Crystal; Space group; Case; Theory; Remark; Result
K3Bi; Fm-3m; -; ML-r2SCAN+rVV10, quasi-harmonic to first order; -; mean linear thermal expansion at 300 K by r2SCAN 40 10⁻⁶/K
Al3TaLu6N4O19; P2_1/c, monoclinic; -; ML-DFT-HSE06; -; static dielectric constant 14
cubic HoTe(100) on top of tetragonal Ba2SnO4(001); -; -; ML-r2SCAN+rVV10 with HSE06 band edges; "this method failed a lab check; 4f levels left out"; electron barrier 0.2 eV
TiAlLa3O7(11-20); P6_3, hexagonal; from the bulk band edges; ML-DFT-r2SCAN; -; ionization potential 2.1 eV
Ca2SiO4 (dicalcium silicate); Cmcm, orthorhombic; -; ML-r2SCAN0; -; electronic permittivity 2.7
TaTi2C3; Pbam, orthorhombic; -; ML-DFT-r2SCAN; -; plasma frequency 5.2 eV
Li3EuP2O8; C2/m, monoclinic; -; ML-DFT-r2SCAN; -; mean electron effective mass 20 electron masses
TiOs/6H-SiC(0001) contact; -; -; ML-r2SCAN with HSE06 band edges; this method failed a lab check; electron barrier 0.9 eV
Y2In11Cu2Ni4Au; P3; -; ML-DFT-r2SCAN; -; formation energy -0.3 eV per atom
Ni2S(010); Fddd, orthorhombic; -; ML-r2SCAN+rVV10; -; work function 5.1 eV
MgIn2I4; P42/mbc; -; ML-DFT-r2SCAN; -; estimated band gap 2.1 eV
Ni2As2O7; P21/c; (001) surface, from the bulk band edges; ML-DFT-HSE06; -; ionization potential 8.8 eV
PtTe contact to 1L-ZrNCl; -; -; ML-r2SCAN+rVV10 with HSE06 band edges; this method failed a lab check; electron barrier 0.3 eV
Sn2CdAl2Mn3O12; Pc, monoclinic; O vacancy defect (Vac_O); ML-DD-RSH-CAM; further charges may be stable; transition level above valence band (+1/0) 2.1 eV
CuZn(110)/M′-fergusonite-structured YTaO4(010) stack; -; -; ML-r2SCAN+rVV10 with HSE06 band edges; -; electron barrier 1.2 eV
Fe2YTe4; I4_1/a, tetragonal; Fe_Y + Y_Fe antisite pair, charge: 0; ML-DFT-r2SCAN; -; energy to exchange two nearby atoms 1.9 eV
AlP; P63/mmc; (10-10) surface; ML-r2SCAN+rVV10; -; surface energy 1.0 J/m²
SnCu2BaSe2S2; C222_1, orthorhombic; substitutional Mg impurity at the Cu site (Mg_Cu), in the growth that favours it most; ML-r2SCAN with HSE06 band edges; further charges may be stable; formation energy with Fermi level in mid gap 0.9 eV
NbSiPd4; P2, monoclinic; -; ML-DFT-r2SCAN; -; formation energy -0.5 eV per atom
cubic Si(111) covered by trigonal Ta2C(10-10); -; -; ML-r2SCAN+rVV10; this method failed a lab check; work of separation 4.2 J/m²
amorphous SiO2/HfO2 with an oxide layer of 75% Te and 25% Bi; -; -; ML-DFT-r2SCAN; "a learned potential made the glass; this method failed a lab check; the HfO2 is largely crystalline"; threshold shift -0.82 V
amorphous In4Ge5Te81Se10; -; -; ML-r2SCAN+rVV10; a learned potential made the glass; density 5.6 g/cm³
marcasite-type NiSb2(101) on top of tetragonal GeO2(110); -; -; ML-r2SCAN+rVV10 with HSE06 band edges; this method failed a lab check; electron barrier 0.4 eV
ordered Mg0.25Cd0.75Te; I-42m, tetragonal; substitutional Li impurity at the Cd site (Li_Cd); ML-r2SCAN+rVV10 with HSE06 band edges; further charges may be stable; transition level above valence band (0/-1) 0.1 eV
InBN2; Pna2_1, orthorhombic; N vacancy hopping, ion charge: -3, path: the easiest; ML-HSE06 on a learned potential's paths; -; migration barrier 1.8 eV
Si12Ga3Sb; P4/mmm, tetragonal; -; ML-DFT-r2SCAN; -; plasma frequency 2.6 eV
amorphous Fe56Li35In9 oxide; -; -; ML-r2SCAN+rVV10; a learned potential made the glass; formation energy -2.1 eV/atom
crystalline V3Zr/amorphous HfO2 stack; -; -; ML-DFT-r2SCAN; "a learned potential made the glass; this method failed a lab check"; effective work function 3.6 eV
C2/c LiTa3O8(110) on P4mm BaTiO3(110); -; -; ML-r2SCAN+rVV10 with HSE06 band edges; -; valence offset (film less substrate) -0.9 eV
Pd4Ga2Zn5AlMg4; P2_1/m, monoclinic; -; ML-DFT-r2SCAN; -; plasma frequency 5.3 eV
glassy Al₂₆Mg₆.₅Ba₆.₁Si₄.₈O₄₈.₂N₈.₅; -; -; ML-r2SCAN with HSE06's shift; "a learned potential made the glass; this method failed a lab check"; estimated Tauc gap 4.8 eV
amorphous Sc0.7Nb0.3O1.8 on 4H-SiC; -; -; ML-r2SCAN with hybrid band edges; "a learned potential made the glass; this method failed a lab check"; electron barrier 0.0 eV